Estimated by a model fitted to DFT

According to surrogate r2SCAN+rVV10, a film of WSi2(101) (I4/mmm) on RuAl2(001) (Fddd) (remark: this method failed a lab check: work of separation) has a work of interfacial separation of 3.2 J/m2.
At the surrogate r2SCAN+rVV10 level, Pnma Rb2ZnCl4(010) on R-3m RbYS2(10-14) shows a work of interfacial separation of 0.3 J/m2.
According to surrogate r2SCAN+rVV10, a film of HfPdSn(110) (F-43m) on LaP(100) (Fm-3m) has a work of interfacial separation of 1.8 J/m2.
At the surrogate r2SCAN+rVV10 level, a film of TmMg(110) (Pm-3m) on V6Si5(011) (Ibam) shows a work of interfacial separation of 2.8 J/m2.
At the surrogate r2SCAN+rVV10 level, a film of LaCuO3(01-12) (R-3c) on Bi2GeO5(100) (Cmc21) (remark: this method failed a lab check: work of separation) shows a work of interfacial separation of 2.3 J/m2.
At the surrogate r2SCAN+rVV10 level, Pbca HfO2(010) on I-42m NiSi3P4(102) shows a work of interfacial separation of 1.7 J/m2.
According to surrogate r2SCAN+rVV10, a film of P(010) (Cmce) on SnO2(100) (P42/mnm) has a work of interfacial separation of 0.3 J/m2.
According to surrogate r2SCAN+rVV10, Ca(111) on TaB(101) (CrB structure) (remark: this method has passed no lab check, and failed one on pairs that react) has a work of separation (WoS) of 2.3 J/m2.
According to surrogate r2SCAN+rVV10, P2/c ScNbO4(110) on Cmcm CaPtO3(110) has a work of interfacial separation of 2.6 J/m2.
At the surrogate r2SCAN+rVV10 level, the W(110)–HfSiO4(101) interface (remark: this method failed a lab check: a work of adhesion's change between two substrates) shows a work of separation (WoS) of 1.7 J/m2.
According to surrogate r2SCAN+rVV10, P63/mmc Tm(0001) on Ibam Ti6Ge5(011) has a work of interfacial separation of 2.8 J/m2.
At the surrogate r2SCAN+rVV10 level, a film of Ni3P(110) (I-4) on TiGe2(001) (Fddd) shows a work of interfacial separation of 2.7 J/m2.
At the surrogate r2SCAN+rVV10 level, a film of LuIr2(110) (Fd-3m) on Cu2ZnGeS4(110) (I-42m) (remark: this method failed a lab check: work of separation) shows a work of interfacial separation of 2.4 J/m2.
According to surrogate r2SCAN+rVV10, Pd(001) on B-ended TaB2(0001) (aluminium diboride structure) (remark: this method has passed no lab check, and failed one on pairs that react) has a work of separation (WoS) of 4 J/m2.
According to surrogate r2SCAN+rVV10, a film of MoO2(100) (P21/c) on Sr3V2O8(0001) (R-3m) (remark: this method failed a lab check: work of separation) has a work of interfacial separation of 1.2 J/m2.
At the surrogate r2SCAN+rVV10 level, a film of Hf5Si3(10-10) (P63/mcm) on CeO2(110) (Fm-3m) (remark: this method failed a lab check: work of separation) shows a work of interfacial separation of 3.5 J/m2.
According to surrogate r2SCAN+rVV10, a film of ZrSe3(001) (P21/m) on K2S(111) (Fm-3m) has a work of interfacial separation of 0.3 J/m2.
At the surrogate r2SCAN+rVV10 level, a film of GaAs(100) (F-43m) on NaInS2(10-14) (R-3m) shows a work of interfacial separation of 0.7 J/m2.
According to surrogate r2SCAN+rVV10, a film of Co2Si(001) (Pnma) on HfTe3(001) (P21/m) has a work of interfacial separation of 1.3 J/m2.
At the surrogate r2SCAN+rVV10 level, a film of TiAl3(001) (I4/mmm) on MgAg(100) (Pm-3m) shows a work of interfacial separation of 2.3 J/m2.
At the surrogate r2SCAN+rVV10 level, a film of Co2B(101) (I4/mcm) on Nb3B2(100) (P4/mbm) shows a work of interfacial separation of 4.8 J/m2.
According to surrogate r2SCAN+rVV10, Co(0001) on AlN(11−20) (wurtzite structure) (remark: this method failed its lab check) has a work of separation (WoS) of 2.2 J/m2.
According to surrogate r2SCAN+rVV10, Pm-3m YB6(110) on P63/m Nb3Se4(10-10) has a work of interfacial separation of 1.9 J/m2.
According to surrogate r2SCAN+rVV10, C2/m Y2Si2O7(110) on C2/c Ba2ZnO3(001) has a work of interfacial separation of 1.4 J/m2.